Surrogate-model predictions for materials that may not exist

Bi3Ca4 in I-43d
functional: ML-r2SCAN, quasi-harmonic to first order
mean linear thermal expansion at 300 K by r2SCAN: 18.0 10⁻⁶/K

amorphous Hf67La33 oxynitride with 39% N
functional: ML-r2SCAN+rVV10
remark: a learned potential made the glass
formation energy: -2.92 eV/atom

ZnSm2CaS5 in I4/mcm
functional: ML-r²SCAN
electronic permittivity: 6.89

Pd3Cd2Sb2 in Pa-3
functional: ML-r²SCAN
plasma frequency: 3.79 eV

amorphous SiO2/HfO2 with a mixed-oxide dipole layer (50% P, 50% Zr)
functional: ML-r²SCAN
remark: a learned potential made the glass; this method failed a lab check; the HfO2 is largely crystalline
threshold shift: -0.293 V

Sn9In2Cd11Li18Se39 in P1
functional: ML-r²SCAN
estimated band gap: 1.28 eV

CaScPO in R-3m, H interstitial, at the allowed chemical potentials that minimize its formation energy
functional: ML-r2SCAN with HSE06 band edges
remark: further charges may be stable
formation energy with Fermi level in mid gap: 0.75 eV

orthorhombic Li2PdO2(011)/cubic Ge(100) junction
functional: ML-r2SCAN+rVV10 with HSE06 band edges
valence offset (film less substrate): -2.08 eV

copper, dilute Sn solute
functional: ML-r²SCAN
heat of solution from its element: 0.53 eV

BiAgZr6 in Pm-3
functional: ML-r²SCAN
plasma frequency: 2.98 eV

NbSe2/single-layer HfS2 contact
functional: ML-r2SCAN+rVV10 with HSE06 band edges
remark: this method failed a lab check
electron barrier: 0.83 eV

RuNa2H6 in Fm-3m, interstitial Na
functional: ML-HSE06
remark: further charges may be stable
transition level above valence band (+1/0): 2.83 eV

Ag6SrBa2 in Cmcm, Ag and Sr on each other's sites, charge: 0
functional: ML-r²SCAN
energy to exchange two nearby atoms: 1.84 eV

La3Ir on amorphous ZrO2 with 4.5 O/nm² between them
functional: ML-r²SCAN
remark: a learned potential made the glass; this method failed a lab check
effective work function: 3.48 eV

SrVF7 in P21/m
functional: ML-HSE06
electronic permittivity: 2.60

Zn(0001)–Zr-ended CaZrO3(010) interface
functional: ML-r2SCAN+rVV10 with HSE06 band edges
electron barrier: 2.07 eV

CoSbO4 in C2/m
functional: ML-r2SCAN+U
mean electron mass: 1.57 m_e

junction between Si0.0625Ge0.875Sn0.0625 and ZnS0.625Se0.1875Te0.1875 grown on Si0.75Ge0.25(001)
functional: ML-HSE06 + spin-orbit coupling
remark: this method failed a lab check
hole barrier from the first layer into the second: 1.55 eV

(301) Ga2RhSr surface in Pnma
functional: ML-r²SCAN
work function: 3.31 eV

AlGeAs in R3m, (10-11) surface, from the bulk band edges
functional: ML-HSE06
ionization energy: 4.92 eV

trigonal BaZnO2(01-12)/orthorhombic SrHfO3(010) junction
functional: ML-r2SCAN+rVV10 with HSE06 band edges
valence offset (film less substrate): 0.60 eV

GaAgLa6 in I4/mmm
functional: ML-r²SCAN
plasma frequency: 2.75 eV

Ba2MgBiAu6 in C2/m
functional: ML-r2SCAN+rVV10
energy of formation: -0.56 eV/atom

GaBeSiP3 in P222
functional: ML-HSE06
estimated band gap: 1.83 eV